Surrogate-model predictions

Q: What does surrogate r2SCAN give for the +2 state of interstitial W atoms in SnO (tetragonal)?
A: The diffusion barrier is 1.26 eV.

Task: estimate the ML-HSE06 result for the Ti_Ga-Ga_i pair in beta-Ga2O3 [C2/m].
Answer: binding energy (positive if they attract) (Ti_Ga(0) + Ga_i(+3) → Ti_Ga–Ga_i(+3)) 0.41 eV

Q: What does ML-estimated HSE06 give for a nearest-neighbor pair of interstitial Mn and N in place of one Si atom in silicon (remark: shallow levels aren't counted)?
A: The +1/0 thermodynamic level below the CBM is 0.6 eV.

Q: What does ML-predicted HSE06 give for one Sr atom in place of a host Ga atom adjacent to Ca occupying one Ga site in zinc-blende GaP?
A: The fixed-charge binding energy (q = -1) is 0.11 eV.

Task: estimate the surrogate HSE06 result for the Sb_Sn-F_i complex in rutile SnO2.
Answer: binding energy (positive if they attract) (Sb_Sn(+1) + F_i(0) → Sb_Sn–F_i(+1)) -0.01 eV

Q: What does estimated HSE06 give for N(i) in charge state -1 in SiC (3C)?
A: The rate-limiting migration barrier is 2.4 eV.

Q: What does ML-estimated r2SCAN give for As_int^+3 in CaF2 [Fm-3m] (fluorite-type)?
A: The migration barrier is 2.05 eV.

Q: What does ML-HSE06 give for the Li_La-V_O complex in hexagonal La2O3 (remark: shallow levels aren't counted)?
A: The transition level above valence band (+2/0) is 1.17 eV.

Q: What does surrogate HSE06 give for P on the In site beside N substituting for O in InGaZnO4 [P2/m] (an ordered alloy) (remark: shallow levels aren't counted)?
A: The E(+6/+4) − E_VBM is 0.72 eV.

Q: What does ML-predicted HSE06 give for a chlorine atom occupying an oxygen site paired with a F_O substitution in cubic Sc2O3?
A: The binding energy for Cl_O(+3) + F_O(+1) → Cl_O–F_O(+4) is -0.58 eV.

Task: estimate the ML-estimated HSE06 result for the nearest-neighbour pair of Ta occupying one Ge site and an interstitial Cr atom in rutile GeO2.
Answer: stabilization energy of the pair in Ta_Ge(+1) + Cr_i(+3) → Ta_Ge–Cr_i(+4) -1.04 eV

Task: estimate the ML-predicted HSE06 result for the nearest-neighbour configuration of Mo occupying one Zn site and a single F atom replacing O in wurtzite ZnO.
Answer: binding energy evaluated at mid-gap -1.22 eV

Q: What does surrogate HSE06 give for the Mg_In-Se_O pair in bixbyite In2O3?
A: The energy lowering upon pairing, Mg_In(+1) + Se_O(+4) → Mg_In–Se_O(+5) is 3.75 eV.

Q: What does estimated r2SCAN give for Sb on the C site paired with a C vacancy in charge state +1 in C [Fd-3m] (diamond-cubic)?
A: The hopping barrier for long-range diffusion is 10.56 eV.

Q: What does ML-estimated HSE06 give for lithium replacing an aluminum atom paired with titanium at an aluminum site in α-Al2O3?
A: The fixed-charge binding energy for Li_Al(-2) + Ti_Al(0) → Li_Al–Ti_Al(-2) is 0.21 eV.

Q: What does surrogate HSE06 give for calcium in place of one titanium atom paired with antimony on the titanium site in anatase TiO2?
A: The complex binding energy for total charge +1 is 0.12 eV.